Surrogate-model predictions for real and hypothetical materials (not simulated directly)

Within ML-r2SCAN+rVV10 with HSE06 band edges, 1L PtS2/ZrSiS (remark: this method failed a lab check) is found to have an electron barrier of 0.72 eV.
Within ML-r2SCAN+rVV10 with HSE06 band edges, 1L PtS2/RuO2 (110) (remark: this method failed a lab check) is found to have an electron barrier of 1.32 eV.
1L α-In2Se3 (tetrahedral In down)/Mo (110) was studied in ML-r2SCAN+rVV10 with HSE06 band edges (remark: this method failed a lab check), where its electron barrier equals 0.50 eV.
Within ML-r2SCAN+rVV10 with HSE06 band edges, monolayer PbI2 on RhTe2 (remark: this method failed a lab check) is found to have an electron barrier of 0.78 eV.
1L WSi2N4/TaSe2 was studied in ML-r2SCAN+rVV10 with HSE06 band edges (remark: this method failed a lab check), where its electron barrier equals 2.33 eV.
1L WSe2/CuZn (110) was studied in ML-r2SCAN+rVV10 with HSE06 band edges (remark: this method failed a lab check), where its electron barrier equals 0.66 eV.
1L BiOCl/IrO2 (110) was studied in ML-r2SCAN+rVV10 with HSE06 band edges (remark: this method failed a lab check), where its electron barrier equals 0.33 eV.
Within ML-r2SCAN+rVV10 with HSE06 band edges, 1L GaSe/Ag (111) (remark: this method failed a lab check) is found to have an electron barrier of 0.59 eV.
Within ML-r2SCAN+rVV10 with HSE06 band edges, monolayer GaTe on Ru(10-11) (remark: this method failed a lab check) is found to have an electron barrier of 0.79 eV.
monolayer GaSe on NbSe2 was studied in ML-r2SCAN+rVV10 with HSE06 band edges (remark: this method failed a lab check), where its electron barrier equals 2.16 eV.
1L PtSe2/Sn (100) was studied in ML-r2SCAN+rVV10 with HSE06 band edges (remark: this method failed a lab check), where its electron barrier equals 0.71 eV.
Within ML-r2SCAN+rVV10 with HSE06 band edges, monolayer ZrNCl on Rh(100) (remark: this method failed a lab check) is found to have an electron barrier of 0.16 eV.
Within ML-r2SCAN+rVV10 with HSE06 band edges, monolayer TiS3 on Ni(100) (remark: this method failed a lab check) is found to have an electron barrier of 0.11 eV.
Within ML-r2SCAN+rVV10 with HSE06 band edges, monolayer α-In2Se3 (octahedral In down) on NbSe2 (remark: this method failed a lab check) is found to have an electron barrier of 0.34 eV.
Within ML-r2SCAN+rVV10 with HSE06 band edges, 1L ZrS3/Sc (0001) (remark: this method failed a lab check) is found to have an electron barrier of -0.07 eV.
Within ML-r2SCAN+rVV10 with HSE06 band edges, monolayer ZrSe2 on Ag(111) (remark: this method failed a lab check) is found to have an electron barrier of 0.21 eV.